Predictions of a model fitted to DFT for real and hypothetical materials.

monoclinic Al₄O₇ [C2/m, #12] by ML-HSE06 hybrid DFT => estimated VBM–CBM gap 5.76 eV
rhombohedral Al₃KRb₂F₁₂ [R-3m, #166] by ML-HSE06 hybrid DFT => estimated VBM–CBM gap 9.37 eV
tetragonal BeZn₄Se₅ [I-4m2, #119] by ML-GW (G0W0 from r2SCAN) => estimated VBM–CBM gap 3.19 eV
Ba3LaCuAs4 [P21/m] by ML-HSE06 hybrid DFT => estimated VBM–CBM gap 0.19 eV
monoclinic C₂H₃AuO₂ [P2₁/m, #11] by ML-HSE06 hybrid DFT => estimated VBM–CBM gap 3.02 eV
rhombohedral BeGd₇Li₇Po₁₅ [R-3m, #166] by ML-HSE06 hybrid DFT => estimated VBM–CBM gap 1.32 eV
triclinic Al₂Sm₂S₃O₃ [P1, #1] by an ML model of an optimally tuned hybrid with spin-orbit coupling (remark: 4f levels left out) => estimated VBM–CBM gap 4.05 eV
hexagonal Co₃Ni₂S₈ [P6₃mc, #186] by ML-HSE06 hybrid DFT => estimated VBM–CBM gap 0.00 eV
cubic Sr₄LiB₃Sb₆ [Im-3m, #229] by ML-HSE06 hybrid DFT => estimated VBM–CBM gap 0.82 eV
trigonal Ni₉Rh₃Ra₂Rb [P-3m1, #164] by ML-HSE06 hybrid DFT => estimated VBM–CBM gap 0.00 eV
orthorhombic VCsOF₃ [Pbam, #55] by ML-HSE06 hybrid DFT => estimated VBM–CBM gap 4.40 eV
rhombohedral La₂Mg₃O₃N₂ [R3m, #160] by ML-HSE06+D3 => estimated VBM–CBM gap 2.80 eV
cubic ZrIn₃LiTe₄ [P-43m, #215] by ML-HSE06 hybrid DFT => estimated VBM–CBM gap 1.56 eV
CdIn2Se2S2 [R-3m] by ML-DD-r2SCANH with spin-orbit coupling => estimated VBM–CBM gap 1.99 eV
CaCe3Hg8N2O6 [C2/c] by ML-DD-RSH-CAM => estimated VBM–CBM gap 0.32 eV
monoclinic ordered BaS₀.₀₅Te₀.₉₅ [Cc, #9] by ML-HSE06 hybrid DFT => estimated VBM–CBM gap 2.45 eV
Fe2AuS8 [C2/m] by ML-HSE06 hybrid DFT => estimated VBM–CBM gap 0.00 eV
LaCuO4·5H2O [P-1] by ML-HSE06 hybrid DFT => estimated VBM–CBM gap 4.02 eV
tetragonal ordered Zr₀.₅Ti₀.₅N [P4/mmm, #123] by ML-HSE06 hybrid DFT => estimated VBM–CBM gap 0.00 eV
monoclinic ordered LaIn₀.₅Al₀.₅O₃ [P2₁/c, #14] by ML-HSE06 hybrid DFT => estimated VBM–CBM gap 5.70 eV
Tl3MoF6 [R-3] by ML-HSE06 hybrid DFT => estimated VBM–CBM gap 2.61 eV
KSr2NbO5 [Immm] by ML-HSE06 hybrid DFT => estimated VBM–CBM gap 4.45 eV
monoclinic V₃Ca₇N₉ [P2₁, #4] by ML-DD-RSH-CAM with spin-orbit coupling => estimated VBM–CBM gap 1.89 eV
monoclinic TaSeCl₃ [P2/c, #13] by ML-HSE06 hybrid DFT => estimated VBM–CBM gap 2.04 eV
Rb2USi2TeO12 [P312] by ML-HSE06 hybrid DFT => estimated VBM–CBM gap 3.79 eV
orthorhombic Ba₂Rb₃As₉P₆ [Pbcn, #60] by ML-HSE06 hybrid DFT => estimated VBM–CBM gap 1.97 eV
MgCd2Se3 [Cmc21] by ML-HSE06 hybrid DFT => estimated VBM–CBM gap 2.28 eV
monoclinic Rh₃Ti₂ [C2/m, #12] by ML-HSE06 hybrid DFT => estimated VBM–CBM gap 0.00 eV
K2Li2MnAl2Te6 [P63mc] by ML-QSGW => estimated VBM–CBM gap 3.45 eV
monoclinic PaSr₂Rb₃Se₆ [C2/m, #12] by ML-G0W0 with spin-orbit coupling => estimated VBM–CBM gap 3.63 eV
Ag3(NO3)2(SCN) [P-1] by ML-HSE06 hybrid DFT => estimated VBM–CBM gap 3.43 eV
orthorhombic AlSiAs [Imm2, #44] by ML-HSE06 hybrid DFT => estimated VBM–CBM gap 1.56 eV